| Compound | Space group | System | Functional | Remark | Result |
|---|---|---|---|---|---|
| YSc₃Ru₂ | P4/mmm, No. 123 | - | ML-r2SCAN | - | bulk modulus 81 GPa |
| K2PbSnIBrCl4 | P-1 | (001) surface | ML-r2SCAN+rVV10 | - | surface energy 0.2 J/m2 |
| Zr3Cr2PdO8 | Cmmm | O migration by the interstitial mechanism, path: the easiest | ML-r2SCAN on a learned potential's paths | - | migration barrier 1.2 eV |
| ZnSe₁₋ₓTeₓ (x = 0.0625)/AlₓGa₁₋ₓAs (x = 0.375) interface on ZnSe(001) | - | - | ML-HSE06 with spin–orbit coupling | this method failed a lab check | electron barrier from the first layer into the second 0.3 eV |
| CuPd (110) on top of S-terminated Ti₂SC (0001) | - | - | ML-r2SCAN+rVV10 | this method failed a lab check | work of separation 2.1 J/m² |
| NbGa3 on Si(001), with segregated As | - | - | ML-r2SCAN with HSE06 band edges | this method failed a lab check | electron barrier 0.3 eV |
| Sr₄ScHO₅ | I-4, No. 82 | - | ML-r2SCAN+U+rVV10 | - | energy of formation -2.9 eV/atom |
| Na₃P (10-10) grown on Hf₃Al₃C₅ (0001) | - | - | ML-r2SCAN+rVV10 | this method failed a lab check | work of separation 1.2 J/m² |
| ZnMnIrO6 | P-31c | - | ML-r2SCAN+U | - | mean electron mass 3 m_e |
| Ca₄ZnPd₃ (1 1 2) surface | I4₁/amd, No. 141 | - | ML-r2SCAN | - | work function 2.8 eV |
| FeSi₅ (1 3 1) surface | Cmmm, No. 65 | - | ML-r2SCAN | - | work function 4.7 eV |
| Al (110) contact to monolayer BiOCl | - | - | ML-r2SCAN+rVV10 | - | unrelaxed work of separation 0.3 J/m² |
| Nb₅₅Ta₂₀B₂₅ glass (at.%) | - | - | ML-r2SCAN | a learned potential made the glass; the modulus is about 15% above a fully relaxed glass's | Young's modulus 174 GPa |
| Hf₀.₉₈Ta₀.₀₂O₁.₆₆₉N₀.₂₂₈ glass | - | - | ML-r2SCAN+rVV10 | a learned potential made the glass | Young's modulus 157 GPa |
| HfZr2TiO8 | P-1 | - | ML-r2SCAN | - | predicted band gap 3.3 eV |
| BeIn2S4 | Fd-3m | neutral S vacancy, S-rich | ML-r2SCAN | - | defect formation energy 2.5 eV |
| Ni (001) on top of Ti-terminated Ti₂AlC (0001) | - | - | ML-r2SCAN+rVV10 | this method failed a lab check | work of separation 5.6 J/m² |
| Y₂NiGa | Amm2, No. 38 | - | ML-r2SCAN, quasi-harmonic to first order | - | mean linear thermal expansion at 300 K by r2SCAN 12 10⁻⁶/K |
| Ti(0001) on ZrO2(210) (polar orthorhombic hafnia structure) | - | - | ML-r2SCAN+rVV10 | this method failed a lab check | work of separation 2.4 J/m² |
| Ga4SeS3 | R3m | - | ML-r2SCAN | - | bulk modulus 26 GPa |
| Pt13Tl3 | Amm2 | (001) surface | an ML model of the study of adsorption in HSE06 (starting from r2SCAN+rVV10's structures) | - | adsorption energy of S by HSE06 -0.6 eV |
| SbNbS5 | P21/c | (001) surface | ML-r2SCAN | - | ionization energy 5.8 eV |
| EuBe6CoGe6 | I4/mmm | - | ML-r2SCAN | - | bulk modulus 95 GPa |
| Rb₄Ge₃B₆O₁₇ (0 1 0) surface | Cc, No. 9 | from the bulk band edges | ML-HSE06 | - | ionization energy 7.4 eV |